At the ML-r2SCAN meta-GGA level, the (001) surface of orthorhombic Zr2PtBa4O10 [Cmce, #64] (from the bulk band edges) shows an ionization energy of 5.37 eV. At the ML-r2SCAN meta-GGA level, a neutral La vacancy in La3Mn4GaSi3 [P63/mmc] (La-rich) shows a defect formation energy of 3.16 eV.